Estimates for ideal, clean interfaces

{"formula": "cubic YNi2(111)/rhombohedral Y2C(0001) interface", "xc": "ML-r2SCAN+rVV10", "ideal work of separation [J m⁻²]": 2.3}
{"formula": "Li(110) on a Mo-terminated cubic perovskite-structured SrMoO3(001) substrate", "xc": "ML-r2SCAN+rVV10", "remark": "this method has passed no lab check, and failed one on pairs that react", "ideal work of separation [J m⁻²]": 1.7}
{"formula": "rhombohedral PtCoO2(11-20)/cubic Xe(100) interface", "xc": "ML-r2SCAN+rVV10", "remark": "this method failed a lab check: work of separation", "ideal work of separation [J m⁻²]": 0.3}
{"formula": "tetragonal PaAs2(001)/cubic TbZn(100) interface", "xc": "ML-r2SCAN+rVV10", "ideal work of separation [J m⁻²]": 2.5}